Estimated by a model fitted to DFT

Formula	Symmetry	System	Functional	Remark	Result
CaF2	Fm-3m	interstitial Co next to interstitial F	ML-estimated HSE06	-	binding energy for (Coᵢ-Fᵢ) (q = +2) from Coᵢ (q = +2) + Fᵢ (q = 0) (energy cost of separating the pair) 1.21 eV
monoclinic ZrO₂	-	Al(Zr)-Nᵢ associate	ML-predicted HSE06	shallow levels aren't counted	(0/2-) level relative to the valence band maximum 3.02 eV
In2O3	Ia-3	Cd migration by the vacancy mechanism, bixbyite, on In's site, paired with a vacancy of In, charge -4	ML-r²SCAN	-	migration barrier 2.05 eV
4H-SiC	P6₃mc	Be(C)-Mg(Si) associate	surrogate HSE06	-	binding energy for (Be(C)-Mg(Si)) (q = 0) from Be(C) (q = 0) + Mg(Si) (q = 0) (energy cost of separating the pair) 2.06 eV
ordered Hf₀.₅Zr₀.₅O₂	Pc	Be(Hf)-Ta(Hf) associate, ordered alloy phase	estimated HSE06	-	binding energy for n-type limit, EF = Ec (energy cost of separating the pair) -0.61 eV
GaN	-	arsenic–vacancy pair moving on the nitrogen sublattice, 1- charge state	ML-predicted HSE06	-	migration barrier 4.46 eV
rutile GeO₂	-	N(O)-Nb(Ge) associate	ML-HSE06	shallow levels aren't counted	(6+/+) level relative to the valence band maximum 0.2 eV
beta-Si₃N₄	P6₃/m	As(Si)-Naᵢ associate	ML-estimated HSE06	-	binding energy for (As(Si)-Naᵢ) (q = +2) from As(Si) (q = +1) + Naᵢ (q = +1) (energy cost of separating the pair) -0.62 eV
monoclinic HfO₂	P2₁/c	Se(O)-Fᵢ associate	ML-estimated HSE06	-	binding energy for (Se(O)-Fᵢ) (q = -1) from Se(O) (q = 0) + Fᵢ (q = -1) (energy cost of separating the pair) 0.52 eV
ZnO	-	N(O)-Crᵢ associate	surrogate HSE06	shallow levels aren't counted	(+/0) level relative to the valence band maximum 2.28 eV
theta-Al₂O₃	C2/m	K(Al)-Si(Al) associate	surrogate HSE06	shallow levels aren't counted	(+/0) level's depth below the conduction band minimum 5.35 eV
β-Ga2O3	C2/m	Te on O's site next to interstitial Ga	ML-estimated HSE06	shallow levels aren't counted	(5+/3+) level relative to the valence band maximum 0.85 eV
GaAs	-	Ge(Ga)-Mo(Ga) associate	estimated HSE06	shallow levels aren't counted	(+/0) level's depth below the conduction band minimum 0.45 eV
diamond cubic Si	Fd-3m	Pd on Si's site next to interstitial Cr	surrogate HSE06	-	binding energy for neutral pair from neutral constituents (energy cost of separating the pair) 1.64 eV
tetragonal SnO	-	migration of the titanium interstitial, 1+ charge state	ML-estimated r²SCAN	-	migration barrier 1.05 eV
Si2N2O	Cmc21	interstitial H next to interstitial Na	ML-predicted HSE06	-	binding energy for (Hᵢ-Naᵢ) (q = 0) from Hᵢ (q = -1) + Naᵢ (q = +1) (energy cost of separating the pair) 1.55 eV
α-quartz SiO₂	-	migration of the chromium interstitial, 3+ charge state	ML-predicted r²SCAN	-	migration barrier 0.52 eV
InP	-	Ge(In)-Fᵢ associate	surrogate HSE06	-	binding energy for neutral pair from neutral constituents (energy cost of separating the pair) 1.56 eV
2H-WS2	P63/mmc	Re on W's site next to interstitial Cu	ML-predicted HSE06	-	binding energy for neutral pair from neutral constituents (energy cost of separating the pair) 0.66 eV
Ge	-	Co(Ge)-S(Ge) associate	ML-estimated HSE06	-	binding energy for (Co(Ge)-S(Ge)) (q = 0) from Co(Ge) (q = -1) + S(Ge) (q = +1) (energy cost of separating the pair) 1.04 eV